{"compound": "PbWO₄ (101) (scheelite structure) covered by Sc (0001)", "method": "ML-r²SCAN+rVV10 with HSE06 band edges", "Schottky barrier height for electrons [eV]": 1.08}
{"compound": "Fm-3m TaC(100) on I4/mmm Ga(001)", "method": "ML-r²SCAN+rVV10", "remark": "this method failed a lab check", "separation work [J/m2]": 1.39}
{"compound": "Mg₄AlSi₇B₄₈", "space_group": "C2/m", "method": "ML-r2SCAN", "ε_inf": 9.6}
{"compound": "ordered Ga₀.₅Al₀.₅Sb", "space_group": "P4̄m2", "system": "antimony interstitial, in the growth limit that most favours this defect", "method": "ML-r²SCAN+rVV10 with HSE06 band edges", "remark": "further charges may be stable", "formation energy ΔE_f with the Fermi level at the center of the bandgap [eV]": 3.21}
{"compound": "Al₀.₆₂₅Ga₀.₃₇₅P₀.₃₁₂₅Sb₀.₆₈₇₅/AlAs₁₋ₓSbₓ (x = 0.8125) heterostructure grown on Ge(001)", "method": "ML-HSE06 with spin–orbit coupling", "remark": "this method failed a lab check", "valence-band offset (Al₀.₆₂₅Ga₀.₃₇₅P₀.₃₁₂₅Sb₀.₆₈₇₅ minus AlAs₀.₁₈₇₅Sb₀.₈₁₂₅) [eV]": -0.04}
{"compound": "Zr₂In₄I₃Br₉", "space_group": "P3₂21", "method": "ML-HSE06", "predicted bandgap energy [eV]": 2.53}
{"compound": "ScCuZn3", "space_group": "P21/m", "system": "(20-1) surface", "method": "ML-RPBE", "C adsorption energy (RPBE) [eV]": 2.33}
{"compound": "ScNi₆Sn", "space_group": "P4/mmm", "method": "ML-r2SCAN", "shear modulus [GPa]": 79}